Surrogate-model predictions

Crystal; Method; Remark; Work of separation per unit area [J/m^2]
P4/mmm CoPt(001) on Pm-3m PdCu3(110); ML-estimated r2SCAN+rVV10; -; 3.77
cubic LaRh₂(110) on top of tetragonal Hf₅Te₄(110); ML-estimated r2SCAN+rVV10; -; 2.53
tetragonal AgInS₂(110) on top of tetragonal Pb₂ZrTiO₆(100) [perovskite (110)]; ML-estimated r2SCAN+rVV10; -; 0.87
α-Pt₂Si(112) on top of cubic AgBr(110); ML-estimated r2SCAN+rVV10; this method failed a lab check: work of separation; 1.29
monoclinic TiO(201) on top of bcc Na(110); ML-estimated r2SCAN+rVV10; -; 0.87
Pa-3 ZnSe2(100) on P4/nmm SrTiN2(001); ML-estimated r2SCAN+rVV10; -; 0.65
orthorhombic ZrGe₂(001) on top of tetragonal Zr₅Te₄(110); ML-estimated r2SCAN+rVV10; -; 1.72
sillenite Bi₁₂SiO₂₀(100) on top of cubic Rb₂PtCl₆(100); ML-estimated r2SCAN+rVV10; -; 0.32